Neither calculated nor measured, every value below is a machine-learned model's estimate of what the named method would find. Some random noise has been added.

The dopant segregation energy obtained with ML-predicted r2SCAN for the PtGe2/Si(001) heterointerface hosting an extra S atom between lattice sites (remark: an idealized interface) is -1.7 eV.
With the ML-predicted r2SCAN functional, the segregation energy (final minus initial energy as the dopant leaves the semiconductor interior for the best interface site) for Al on a host lattice site at the interface between NiSi2 and Si(110) (remark: an idealized interface) works out to -2.04 eV.
Method: ML-predicted r2SCAN; property: segregation energy (minimum dopant energy over interface sites minus its energy within the semiconductor); structure: the amorphous Lu0.8Ti0.2O1.6/Si(001) interface with Al on the Si sublattice (remark: an idealized interface; a learned potential made the glass); value: -1.1 eV.
The ML-predicted r2SCAN functional places the segregation energy for an extra H atom between lattice sites sitting between the Nb3Pt (relaxed from COD 1538015) film and the Si(001) surface (remark: an idealized interface) at -1.4 eV.
Modelling interstitial Mo at the plane of contact between ZrGe2 and Ge(001) (remark: an idealized interface) with ML-predicted r2SCAN, one finds that the segregation energy (negative when the best interface site is more stable than a site inside the semiconductor) is -2.49 eV.
The ML-predicted r2SCAN number for the interface segregation energy of the Gd3Si5 (AlB2 type with ordered vacancies)/Si(110) heterointerface hosting Sn occupying one Si site (remark: an idealized interface) is -0.4 eV.
Turning to an extra Ru atom between lattice sites at the junction of Nb3Ge and Si(001) (remark: an idealized interface), the ML-predicted r2SCAN interface segregation energy amounts to about -3.02 eV.
The ML-predicted r2SCAN value of the interface segregation energy for the Mg_Si substitutional defect at the interface of Si(001) with an overlayer of ScRh3 (relaxed from COD 2310176) (remark: an idealized interface) is -3.21 eV.
With ML-predicted r2SCAN, the energy of segregation (dopant at the optimal interface site minus dopant in the semiconductor) for an extra Hf atom between lattice sites where K meets Si(001) (remark: an idealized interface) is -1.1 eV.
The ML-predicted r2SCAN prediction for the dopant segregation energy of the Cr_i defect at the interface between ZrMo2 (relaxed from COD 1522745) and Si(110) (remark: an idealized interface) is -3.51 eV.
Result for B substituting for Ge at the boundary between Ge(001) and a film of WSi2 (MoSi2 type) (remark: an idealized interface), ML-predicted r2SCAN level, bulk-to-interface segregation energy: -0.6 eV.
Property: energy of segregation (dopant at the optimal interface site minus dopant in the semiconductor); system: the W_i defect located at the Si(001)/Sr boundary (remark: an idealized interface); ML-predicted r2SCAN value: -1.4 eV.
For C at a site normally held by Ge at the plane of contact between Zn and Ge(001) (remark: an idealized interface), ML-predicted r2SCAN gives the interface segregation energy as -0.2 eV.
Density functional theory with ML-predicted r2SCAN puts the minimum segregation energy (interface minus semiconductor interior, at the most favourable site) for one Hf atom in an interstitial position at the interface between ScGa3 and Si(110) (remark: an idealized interface) at -3.0 eV.
Within ML-predicted r2SCAN, the dopant segregation energy (positive if the dopant prefers the semiconductor interior to every interface site) for Pt at an interstitial site at the junction of NbPd3 and Ge(001) (remark: an idealized interface) comes to -0.95 eV.
What does ML-predicted r2SCAN give for the bulk-to-interface transfer energy (dopant energy at the best interface site minus that in the semiconductor) of the Zr5Pb3 (relaxed from COD 1522609)/Si(001) heterointerface hosting Te at a site normally held by Si (remark: an idealized interface)? -2.3 eV.
In this work, the interface segregation energy (referenced to the dopant inside the semiconductor, negative if the best interface site attracts it) for the In-on-Si substitution in the interfacial region of Cr (bcc)/SiGe(110) (remark: an idealized interface) at the ML-predicted r2SCAN level is -1.1 eV.
Evaluating the segregation energy (negative when the best interface site is more stable than a site inside the semiconductor) for substitutional P on the Si site placed at the Nb3Rh-on-Si(001) interface (remark: an idealized interface) with ML-predicted r2SCAN gives -0.26 eV.
